Estimates for ideal, clean interfaces

{"compound": "hexagonal Zr(10-11)/cubic Sc3InN(110)", "method": "ML-r2SCAN+rVV10", "work per unit area to separate the interface into two free surfaces [J/m²]": 2.61}